# Predictions of a model fitted to DFT for known or invented materials

[ML-r²SCAN+U] Ca₂NiO₂₄P₆Ti₃ (R3, no. 146): elastic tensor component C11 = 189 GPa
[ML-r2SCAN] Eu₃Tl₂ (C2/c, no. 15): elastic tensor component C11 = 50 GPa
[ML-r²SCAN+rVV10] Lu6GeS5 (C2/m): elastic tensor component C11 = 179 GPa
[ML-r²SCAN+U] F₆Ni₂Pb (P3̄1m, no. 162): elastic tensor component C11 = 127 GPa